Calculated results with some random noise added

compound & symmetry & case & method & remark & result \\
\hline
BAs & F-43m & substitutional Te on the As sublattice diffusing with a As vacancy with charge -2, zinc-blende & approximate r2SCAN & In r2SCAN the search met a form with two or more host atoms on other elements' sites, 8.0 eV under the path's top; The r2SCAN search in 64 sites also met a path whose top is at only about 7.8 eV; The program warned of excitonic_instability at the lowest form or on the highest hop, so an electronic state may not be the lowest & hopping barrier for long-range diffusion (in all three dimensions) 8.9 eV \\
wurtzite GaN & - & vacant Ga site next to an extra F atom between lattice sites & approximate HSE06 & v_Ga–F_i(-4) may not be converged; v_Ga–F_i can rearrange into a lower defect & transition level for -2/-4 relative to the VBM 2.77 eV \\
monoclinic HfO2 & - & complex of In replacing a Hf atom and In in place of one Hf atom & approximate HSE06 & - & energy gain upon In_Hf(-1) + In_Hf(-1) → In_Hf–In_Hf(-2) 0.07 eV \\
SiO2 & P3221 & diffusing Ga interstitials in the +1 charge state, α-quartz & approximate HSE06 & - & migration barrier (along [0 0 1]) 0.86 eV \\